Machine-learning estimates, not calculations

ML-predicted r2SCAN+rVV10 run on film of RuAl(100) on ZrS(001) finished: work of separation = 3.21 J/m^2
ML-predicted r2SCAN+rVV10 run on film of ThNi2(0001) on Rb2PtCl6(111) (remark: this method failed a lab check: work of separation) finished: work of separation = 2.33 J/m^2